Output of a DFT surrogate:

| Crystal | Space group | Case | Functional | Remark | Result |
|---|---|---|---|---|---|
| Ag<sub>3</sub>NbS<sub>4</sub> | I4<sub>1</sub>/amd | - | ML-r2SCAN+rVV10 | - | predicted band gap 1.36 eV |
| a-Hf<sub>2</sub>Nb<sub>2</sub>O<sub>9</sub>/SiGe interface | - | - | ML-r2SCAN with hybrid band edges | a learned potential made the glass; this method failed a lab check | electron tunneling barrier 0.87 eV |
| C<sub>16</sub>F<sub>10</sub>O<sub>10</sub>Zn<sub>2</sub> | P-1 | - | ML-DFT-HSE06 | - | predicted band gap 4.12 eV |
| elemental antimony | R-3m | isolated Cu solute atom | ML-r2SCAN+rVV10 | - | solution energy relative to the elemental solute 1.14 eV |
| Na-doped Rh at 900 K | - | - | ML-DFT-r2SCAN | - | free energy of grain boundary segregation -0.71 eV |
| amorphous Ga<sub>0.29</sub>Si<sub>0.14</sub>Te<sub>0.5</sub>Se<sub>0.07</sub> | - | - | ML-r2SCAN+D3 | a learned potential made the glass | formation energy -0.23 eV/atom |
| Cd(10-10)/single-layer InSe contact | - | - | ML-r2SCAN+rVV10 | - | unrelaxed work of adhesion 0.34 J m⁻² |
| BaAl2O(BO3)2 | R32 | Be on B's site | ML-r2SCAN with HSE06 band edges | further charges may be stable | (-/0) acceptor level above the valence band 2.08 eV |
| Zn<sub>11</sub>Co<sub>11</sub>Si<sub>56</sub> | Pmmm | - | ML-DFT-r2SCAN | - | plasma energy ħω_p 2.55 eV |
| (100)-oriented CsBeVS<sub>3</sub> surface | P2<sub>1</sub>/m | - | ML-r2SCAN+rVV10 | - | E<sub>vac</sub> − E<sub>VBM</sub> 1.65 eV |
| La<sub>2</sub>Rh<sub>4</sub>ZnSi<sub>3</sub> | P-4m2 | - | ML-DFT-r2SCAN | - | bulk elastic modulus 145 GPa |
| AlAs<sub>0.375</sub>Sb<sub>0.625</sub>/In<sub>0.25</sub>Al<sub>0.75</sub>Sb on a (001) InAs substrate | - | - | ML-HSE06 with spin–orbit coupling | this method failed a lab check | valence band offset of AlAs<sub>0.375</sub>Sb<sub>0.625</sub> with respect to In<sub>0.25</sub>Al<sub>0.75</sub>Sb -0.35 eV |